monoclinic Co<sub>4</sub>Ni<sub>8</sub>Rh (C2/m, No. 12); ML-r²SCAN; Poisson ratio: 0.302
triclinic SrVFe(AsO<sub>4</sub>)<sub>2</sub>(O<sub>2</sub>) (P-1, No. 2); ML-r²SCAN+U; longitudinal sound speed: 5.47 km/s
triclinic Cs<sub>18</sub>Mg<sub>3</sub>Ga<sub>2</sub>I<sub>15</sub>Cl<sub>11</sub> (P-1, No. 2); ML-r²SCAN+rVV10; distance to the next valence band: 0.610 eV
orthorhombic C<sub>19</sub>H<sub>16</sub>I<sub>2</sub>O<sub>2</sub> (I222, No. 23); ML-r²SCAN+rVV10 shifted to the HSE06 gap; onset of direct absorption at 1 per μm: 3.89 eV
Mg3Zn3Cu3Ge2Pd3 (Ima2); ML-r²SCAN; interband ε2 (0.75 eV): 61
ZrZnIr (P63/mmc); ML-r²SCAN; magnon bandwidth: 199 meV
triclinic Cs<sub>4</sub>MgCd<sub>3</sub>As<sub>4</sub> (P-1, No. 2); ML-r²SCAN+rVV10; density: 5.13 g/cm³
tetragonal BaNd<sub>2</sub>PdO<sub>5</sub> (P4/mbm, No. 127); ML-r²SCAN+U shifted to the HSE06 gap; onset of direct absorption at 1 per μm: 4.30 eV
tetragonal Cd<sub>2</sub>Sc<sub>2</sub>S<sub>5</sub> (I-4, No. 82); ML-r²SCAN+rVV10; density: 3.53 g/cm³
La8PuS8 (P4/nmm); ML-r²SCAN+rVV10; density: 6.19 g/cm³
CaPd2Si3 (C2/m); ML-r²SCAN; reflectance (650 nm): 58.3 %
TeAsO4 (Cm), at 300 K; ML-r²SCAN; tunnelling percent of conductivity: 10.7
cubic Ta<sub>3</sub>Zn<sub>2</sub>N (P4<sub>1</sub>32, No. 213); ML-r²SCAN; interband ε2 (1.5 eV): 28.7
hexagonal Ca<sub>9</sub>Nb<sub>3</sub>Ag<sub>3</sub>N<sub>5</sub> (P6<sub>3</sub>/mcm, No. 193); ML-r²SCAN+rVV10; mean interband ε2 from 800 to 2500 nm: 23.3
orthorhombic CaMgRh (Imma, No. 74); ML-r²SCAN; interband ε2 (3 eV): 9.1
orthorhombic KNa<sub>2</sub>GaAu<sub>4</sub>O<sub>6</sub> (Pnnm, No. 58); ML-r²SCAN; vibrational free energy (50 K): 49.2 meV/atom